Within ML-r²SCAN, Ga as a dilute alloying solute in Rh in P6_3/mmc is found to have a dissolution energy from the elemental solute of -1.21 eV.
Within ML-r2SCAN+rVV10, a (10-10)-oriented surface of FeInIrS5 in P3m1 is found to have a workfunction of 5.48 eV.